ML-r²SCAN gives Mg5AuZn2 (I4/mcm) an incompressibility of 57 GPa. ML-r²SCAN gives Zr3Tl3Co5Ni2Ge4 (P21/m) an incompressibility of 87 GPa. ML-r2SCAN+U predicts that K2NiSnO4 (P2/m) has an incompressibility of 109 GPa. ML-r²SCAN predicts that Lu9Al6Ag2Ir3Rh (R3m) has an incompressibility of 102 GPa. ML-r²SCAN predicts that Hf3Re4Si4 (Immm) has an incompressibility of 227 GPa. ML-r²SCAN predicts that Mo6Ni5Si2 (C2/m) has an incompressibility of 264 GPa. ML-r²SCAN gives Ca6Zn16N (Im-3m) an incompressibility of 60 GPa. ML-r²SCAN gives Ta2Mn5H3S6 (R-3) an incompressibility of 44.7 GPa.